Machine-learning estimates, not calculations

* P6_3/mmc VP (10-10)/I4/mmm Ba2HfS4 (001): estimated r²SCAN+rVV10 (remark: this method failed a lab check: work of separation) interfacial work of separation 0.5 J/m2
* Pnma PtSi (011)/I4_1md TaP (001): estimated r²SCAN+rVV10 interfacial work of separation 4.08 J/m2
* Pnma BiCuS2 (001)/F-43m GaSb (100): estimated r²SCAN+rVV10 interfacial work of separation 0.47 J/m2
* Fm-3m Pt (110)/P2_1/c Pd7Se2 (001): estimated r²SCAN+rVV10 interfacial work of separation 3.24 J/m2
* Fm-3m SrSe (100)/Fm-3m RbCl (110): estimated r²SCAN+rVV10 interfacial work of separation 0.34 J/m2
* P-3m1 NiTe2(0001) on Fd-3m PrPt2(100): estimated r²SCAN+rVV10 interfacial work of separation 1.78 J/m2
* Fm-3m Mg2Si (110)/P-4m2 HgCdTe2 (001) [zincblende (100)]: estimated r²SCAN+rVV10 interfacial work of separation 0.73 J/m2
* P6/mmm LaZn5 (10-10)/P4/nmm ZrSiSe (001): estimated r²SCAN+rVV10 interfacial work of separation 1.25 J/m2
* Pm-3n Nb3Sn (111)/P-3m1 Nd2O3 (0001): estimated r²SCAN+rVV10 (remark: this method failed a lab check: work of separation) interfacial work of separation 1.95 J/m2
* Pm-3m PrHg (111)/P-3m1 Rb2PtC2 (11-20): estimated r²SCAN+rVV10 (remark: this method failed a lab check: work of separation) interfacial work of separation 1.12 J/m2
* Pm-3m PrHg (110)/P4_32_12 Cu2S (100): estimated r²SCAN+rVV10 (remark: this method failed a lab check: work of separation) interfacial work of separation 1.8 J/m2
* Pd (001) on top of fluorite-type BaF2 (110): estimated r²SCAN+rVV10 (remark: this method failed a lab check: a work of adhesion's change between two substrates) interfacial work of separation 0.54 J/m2
* P6_3/mcm Ti5Si3 (10-11)/R-3m KSmS2 (0001): estimated r²SCAN+rVV10 (remark: this method failed a lab check: work of separation) interfacial work of separation 0.77 J/m2
* Pnma SrNbO3 (101)/Fm-3m CsF (100): estimated r²SCAN+rVV10 (remark: this method failed a lab check: work of separation) interfacial work of separation 1.61 J/m2
* P4/nmm CuMnAs (001)/Fm-3m Al (111): estimated r²SCAN+rVV10 interfacial work of separation 2.97 J/m2
* P6/mmm SrPd5 (10-10)/P6_3/mmc Be (0001): estimated r²SCAN+rVV10 interfacial work of separation 3.64 J/m2